Crystal  Theory  Remark  Barrier height ΦBn [eV]
monolayer phosphorene on AuIn2(111)  ML-r²SCAN+rVV10 with HSE06 band edges  this method failed a lab check  0.37
TiN(110)–1L GaSe interface  ML-r²SCAN+rVV10 with HSE06 band edges  this method failed a lab check  0.90
monolayer α-In2Se3 (tetrahedral In down) on Ni(111)  ML-r²SCAN+rVV10 with HSE06 band edges  this method failed a lab check  0.25
HfSiS–1L MoTe₂ interface  ML-r²SCAN+rVV10 with HSE06 band edges  this method failed a lab check  1.00
graphite–1L SnSe interface  ML-r²SCAN+rVV10 with HSE06 band edges  this method failed a lab check  1.34
RhTe₂–1L WSi₂N₄ interface  ML-r²SCAN+rVV10 with HSE06 band edges  this method failed a lab check  2.03
Pt(100)–1L WSi₂N₄ interface  ML-r²SCAN+rVV10 with HSE06 band edges  this method failed a lab check  1.91
Cu(110)–1L BiOBr interface  ML-r²SCAN+rVV10 with HSE06 band edges  this method failed a lab check  -0.58
Cd(101̄0)–1L PtTe₂ interface  ML-r²SCAN+rVV10 with HSE06 band edges  this method failed a lab check  0.66
Pt(110)–1L GaS interface  ML-r²SCAN+rVV10 with HSE06 band edges  this method failed a lab check  1.03
Pt(110)–1L MoTe₂ interface  ML-r²SCAN+rVV10 with HSE06 band edges  this method failed a lab check  0.81
Pt₃Sn(111)–1L ZrS₃ interface  ML-r²SCAN+rVV10 with HSE06 band edges  this method failed a lab check  0.22
NiSi₂(111)–1L PtSe₂ interface  ML-r²SCAN+rVV10 with HSE06 band edges  this method failed a lab check  0.81
Mg(0001)–1L BiOCl interface  ML-r²SCAN+rVV10 with HSE06 band edges  this method failed a lab check  -0.46
Au(111)–1L SnSe interface  ML-r²SCAN+rVV10 with HSE06 band edges  this method failed a lab check  1.02
Cd(101̄0)–1L ZrNCl interface  ML-r²SCAN+rVV10 with HSE06 band edges  this method failed a lab check  0.16
TiS₂–1L SnS interface  ML-r²SCAN+rVV10 with HSE06 band edges  this method failed a lab check  1.89
ZrSiTe–1L ZrS₂ interface  ML-r²SCAN+rVV10 with HSE06 band edges  this method failed a lab check  0.29
monolayer MoSi2N4 on Nb(110)  ML-r²SCAN+rVV10 with HSE06 band edges  this method failed a lab check  0.06
Pb(110)–1L MoSSe (Se side down) interface  ML-r²SCAN+rVV10 with HSE06 band edges  this method failed a lab check  0.55
CoSi₂(111)–1L phosphorene interface  ML-r²SCAN+rVV10 with HSE06 band edges  this method failed a lab check  0.56
monolayer BiOBr on PtTe2  ML-r²SCAN+rVV10 with HSE06 band edges  this method failed a lab check  -0.28
HfTe₂–1L ZrS₂ interface  ML-r²SCAN+rVV10 with HSE06 band edges  this method failed a lab check  0.26
NbC(100)–1L HfSe₂ interface  ML-r²SCAN+rVV10 with HSE06 band edges  this method failed a lab check  0.19